Estimates, from a fitted model

For each compound: ML-estimated C12 [GPa]; ML-estimated highest Raman-active frequency [cm⁻¹]; ML-estimated volume per atom [Å³]
RuNF | 90 737 10.69
Sr$_{2.99}$Mg$_{0.01}$Fe$_{1.96}$Al$_{0.04}$Si$_3$O$_{12}$ | 79 975 12.22
ErCo2B2 | 110 633 11.59
BPdCl5 | 7.5 835 24.4
Ni5GeB2 | 170 621 9.87
Si4Bi2PtW2 | 90 442 18.47
Cd$_3$N$_2$ | 90 470 15.48
cubic TlCaF$_3$ | 28 384 17.39
ZrC$_{0.49}$O$_{0.51}$ (space group #225) | 110 566 12.54
BaF3K | 23 303 20.4
Tm$_{0.9}$Al$_{0.48}$Fe$_{5.52}$Sn$_6$ | 50 310 17.30
LaAl$_8$V$_5$Fe$_4$Mo | 75 415 14.90
Cd$_2$Ge | 38 144 22.7
Ag3Rh | 130 193 16.06
Si$_{0.94}$Te$_{0.06}$ | 50 530 21.0
La$_{1.9}$Ce$_{0.1}$C$_{2.946}$ | 62 1217 17.22
TlFeF$_3$ | 56 393 14.77
Li8Ce21Sn7N12 (space group Fm-3m) | 37 457 21.4
Ru$_8$Sb | 190 267 14.33
BaC$_{1.7}$N$_{0.3}$ | 33 2213 21.6
Sr$_2$Ca$_3$Co$_6$Ge$_7$ | 26 287 18.98
TlGaO$_2$ | 55 687 15.92
Ni$_{0.35}$Au$_{0.65}$ | 150 202 14.78
Fe$_{0.57}$Ni$_{0.43}$ | 130 293 11.65
As$_{0.99}$Sb$_{0.01}$I$_3$ (space group #148) | 3.9 211 40.3